These calculated values have been blurred a little, so none is exact.

The binding energy (positive if they attract) (Sn_Hf(0) + v_Hf(-1) → Sn_Hf–v_Hf(-1)) for Sn on Hf's site next to a vacancy of Hf in monoclinic HfO2 (P21/c) (remark: the host may rearrange around Sn_Hf–v_Hf(-1); Sn_Hf–v_Hf can rearrange into a lower defect; the host may rearrange around v_Hf(-1)), according to approximate DFT-HSE06, is about -0.04 eV.
Approximate DFT-HSE06 binding energy (positive if they attract) (Te_As(+1) + v_Al(-1) → Te_As–v_Al(0)) for the (Te_As + V_Al) complex in AlAs (remark: v_Al can rearrange into a lower defect): about 1.29 eV.
Approximate DFT-r2SCAN binding energy (positive if they attract) (Ga_Si(-1) + C_i(+2) → Ga_Si–C_i(+1)) for the (Ga_Si + Cᵢ) complex in 4H-SiC: about 1.4 eV.
Here the binding energy (positive if they attract) (Fermi level at the valence band's top) for the (As_Ga + Cu_Ga) complex in GaAs is given by approximate DFT-HSE06 as 0.4 eV.
We consider the (Sn_In + V_P) complex in InP, for which the approximate DFT-r2SCAN binding energy (positive if they attract) (Sn_In(+1) + v_P(+1) → Sn_In–v_P(+2)) is about 0.10 eV.
Estimated binding energy (positive if they attract) (Fermi level at the conduction band's bottom) for the (P_Se + Ta_W) complex in 2H-WSe₂ (approximate DFT-HSE06): -0.81 eV.
The binding energy (positive if they attract) (Fermi level at the conduction band's bottom) for N on As's site next to N on As's site in zinc-blende GaAs (F-43m), according to approximate DFT-HSE06, is about -0.36 eV.
Property: binding energy (positive if they attract) (Fermi level at the valence band's top); system: the (Ge_Ga + V_Ga) complex in GaN; approximate DFT-HSE06 value: -0.3 eV.
